These calculated values have been blurred a little, so none is exact.

For Br_i migration in zinc-blende CdTe (1+ charge state), we find the approximate DFT-HSE06 migration barrier (in all three dimensions) to be about 0.50 eV.
The table lists the approximate DFT-HSE06 migration barrier (in all three dimensions) for B migration by the vacancy mechanism in SiC (F-43m, 3C, on Si's site, paired with a vacancy of Si, charge 0, unpaired electrons: 1) as 7.46 eV.
In this work, the migration barrier (in all three dimensions) for Sn_i migration in zinc-blende BAs (neutral charge state) at the approximate DFT-r2SCAN level is about 2.44 eV.
Method: approximate DFT-r2SCAN; property: migration barrier (along [0 0 1]); structure: Zr_i migration in orthorhombic Si2N2O (2+ charge state, unpaired electrons: 2); value: about 1.05 eV.
In approximate DFT-HSE06, the migration barrier (in all three dimensions) associated with Be_i migration in garnet Al5Y3O12 (2+ charge state) is about 0.64 eV.
